# A fitted model's guesses for known or invented materials (not simulated directly)

Compound & Symmetry & Theory & Total (electronic + ionic) dielectric constant \\
\hline
LuY3O6 & Pbam & ML-HSE06 & 14.2 \\
RaCa$_4$In$_2$Te$_8$ & Cm, no. 8 & ML-r2SCAN & 14.3 \\
Rb$_2$CuTaSe$_4$ & Fddd, no. 70 & ML-r2SCAN & 7.1 \\
FePtInO5 & P2/m & ML-r2SCAN+U, with HSE06's ε∞ & 13.2 \\
Sr$_2$GeO$_4$ & Fd$\bar{3}$m, no. 227 & ML-r2SCANh & 11.4 \\
NiSbAsO$_4$ & Pbam, no. 55 & ML-r2SCAN+U and HSE06 & 10.4 \\
ZnInF$_5$ & C2/c, no. 15 & ML-r2SCAN & 7.9 \\
BeO & Pmn2$_1$, no. 31 & ML-r2SCAN and r2SCAN+rVV10 & 6.8 \\
KAlO$_2$ & Pna2$_1$, no. 33 & ML-r2SCAN & 7.3 \\
CaIr$_2$O$_6$ & P$\bar{3}$1m, no. 162 & ML-PBEsol+U & 22.1 \\
MgWO$_4$ & P2/c, no. 13 & ML-HSE06 & 13.0 \\
CuBTe2 & I-42d & ML-HSE06+D3 & 9.9 \\
C$_3$H$_3$LiMnO$_6$ & P2$_1$3, no. 198 & ML-r2SCAN+U and HSE06 & 4.63 \\
Sr$_3$Zr$_2$O$_7$ & I4/mmm, no. 139 & ML-HSE06 & 58.9 \\
C12H8Br2O2S & C2/c & ML-r2SCAN & 4.02 \\
CsNdP$_4$O$_{12}$ & P2$_1$, no. 4 & ML-r2SCAN, with HSE06's ε∞ & 6.51 \\
SrPt$_2$SnS$_4$ & C222$_1$, no. 20 & ML-r2SCAN and r2SCAN+rVV10 & 19.6 \\
Na$_2$V$_2$InF$_{11}$ & Amm2, no. 38 & ML-r2SCAN+U and HSE06 & 6.7 \\
LaBiOSe$_2$ & P4/nmm, no. 129 & ML-r2SCAN+rVV10 & 88 \\
SrGa$_2$TiN$_4$ & P3$_1$21, no. 152 & ML-r2SCAN & 14.5 \\
SrCaCd4O6 & R3 & ML-r2SCAN & 16.3 \\
Ni3Pt3Sb4Ge2O18 & P3 & ML-r2SCAN+U, with HSE06's ε∞ & 10.6 \\
SrEu$_2$O$_4$ & Fd$\bar{3}$m, no. 227 & ML-r2SCAN and HSE06 & 13.3 \\
Mg$_2$InOsO$_6$ & P2$_1$/c, no. 14 & ML-r2SCAN and HSE06 & 19.3 \\
Li2NiTiO4 & C2/c & ML-r2SCAN+U, with HSE06's ε∞ & 28.1 \\
Pr$_4$V$_8$In$_3$BiO$_{32}$ & I$\bar{4}$m2, no. 119 & ML-r2SCAN & 18.5 \\
BiAs3Se6 & P21/m & ML-r2SCAN and r2SCAN+rVV10 & 73 \\
CeZr$_{11}$O$_{24}$ & P1, no. 1 & ML-r2SCAN+U, with HSE06's ε∞ & 22.8 \\
Hg2GeSe4 & I-4 & ML-r2SCAN & 17.3 \\
La$_3$YSeS$_3$F$_4$ & P4$_1$, no. 76 & ML-r2SCAN & 17.7 \\
ZrWO$_5$ & C2/c, no. 15 & ML-r2SCANh & 20.5 \\
MgHf$_7$O$_6$N$_6$ & Pa$\bar{3}$, no. 205 & ML-r2SCAN & 24.4 \\